At the ML-r2SCAN+rVV10 with HSE06 band edges level, 1L-α-In2Se3 (tetrahedral In down)/TiN(100) (remark: this method failed a lab check) shows a Schottky barrier to the conduction band of -0.1 eV. According to ML-r2SCAN+rVV10 with HSE06 band edges, 1L-ZrS3/Tl(10-10) (remark: this method failed a lab check) has a Schottky barrier to the conduction band of 0.1 eV. According to ML-r2SCAN+rVV10 with HSE06 band edges, monolayer ZrS2 on VSe2 (remark: this method failed a lab check) has a Schottky barrier to the conduction band of 0.3 eV. According to ML-r2SCAN+rVV10 with HSE06 band edges, 1L-α-In2Se3 (tetrahedral In down)/Al(110) (remark: this method failed a lab check) has a Schottky barrier to the conduction band of 0.2 eV. According to ML-r2SCAN+rVV10 with HSE06 band edges, 1L-PdS2/Cu(111) (remark: this method failed a lab check) has a Schottky barrier to the conduction band of 0.6 eV. According to ML-r2SCAN+rVV10 with HSE06 band edges, 1L-SnSe/Fe(110) (remark: this method failed a lab check) has a Schottky barrier to the conduction band of 0.8 eV. At the ML-r2SCAN+rVV10 with HSE06 band edges level, monolayer ZrSe2 on PtTe (remark: this method failed a lab check) shows a Schottky barrier to the conduction band of 0.2 eV. According to ML-r2SCAN+rVV10 with HSE06 band edges, 1L-Bi2Se3/Ag(110) (remark: this method failed a lab check) has a Schottky barrier to the conduction band of -0.9 eV.